Properties predicted by machine learning for real and hypothetical materials (not simulated directly).

## MnIr3 [P4/mmm, No. 123]
ML-r2SCAN meta-GGA results
avg. Im ε_inter for λ from 800 to 2500 nm: 75.4

## HfMn3C4 [Pm-3m, No. 221]
ML-r2SCAN meta-GGA results
avg. Im ε_inter for λ from 800 to 2500 nm: 29.0

## Sr2Ca9InGe36 [R3, No. 146]
ML-r2SCAN meta-GGA results
avg. Im ε_inter for λ from 800 to 2500 nm: 32.8

## Ti6MnBa5 [Immm, No. 71]
ML-r2SCAN meta-GGA results
avg. Im ε_inter for λ from 800 to 2500 nm: 29.4

## U3Cr2Ni2Ge4 [I4/mmm, No. 139]
ML-r2SCAN meta-GGA results
avg. Im ε_inter for λ from 800 to 2500 nm: 31.7

## Cu4Au2Ga [Cmmm, No. 65]
ML-r2SCAN meta-GGA results
avg. Im ε_inter for λ from 800 to 2500 nm: 45.8

## Mn3Ga4 [I4/mmm, No. 139]
ML-r2SCAN meta-GGA results
avg. Im ε_inter for λ from 800 to 2500 nm: 36.5

## Sr3Ag3Zn8 [Immm, No. 71]
ML-r2SCAN meta-GGA results
avg. Im ε_inter for λ from 800 to 2500 nm: 45.7

## La3Mg3Ni2 [C2/m, No. 12]
ML-r2SCAN meta-GGA results
avg. Im ε_inter for λ from 800 to 2500 nm: 39.2

## MgRh3Zn4 [P4/mmm]
ML-r2SCAN meta-GGA results
avg. Im ε_inter for λ from 800 to 2500 nm: 29.6

## YLuZrAgC [P4/mmm, No. 123]
ML-r2SCAN meta-GGA results
avg. Im ε_inter for λ from 800 to 2500 nm: 19.8

## Zr2Rh4Ni2B [I4/mmm, No. 139]
ML-r2SCAN meta-GGA results
avg. Im ε_inter for λ from 800 to 2500 nm: 23.2